At the ML-r²SCAN level, Zn$_5$Bi$_4$La in P4/mmm shows an ε″ (interband, 1.5 eV) of 29.0.

According to ML-r²SCAN, Sr2PdZn3Si4 in P-4m2 has an ε″ (interband, 1.5 eV) of 12.0.

At the ML-r²SCAN level, Pd$_3$RuCa$_2$Ge$_4$ in C222$_1$ shows an ε″ (interband, 1.5 eV) of 23.8.

At the ML-r2SCAN+rVV10 level, Bi$_2$ZrSr in P4$_2$/mnm shows an ε″ (interband, 1.5 eV) of 13.7.

At the ML-r²SCAN level, Cu$_8$SnAs$_3$Au$_{20}$ in P-62m shows an ε″ (interband, 1.5 eV) of 23.9.

At the ML-r²SCAN level, Mg9Al4Si6Rh19 in R-3 shows an ε″ (interband, 1.5 eV) of 22.8.

According to ML-r²SCAN, In$_2$Ag$_5$La in P1 has an ε″ (interband, 1.5 eV) of 26.5.

At the ML-r²SCAN level, SnRh2PdGa4 in R-3m shows an ε″ (interband, 1.5 eV) of 20.5.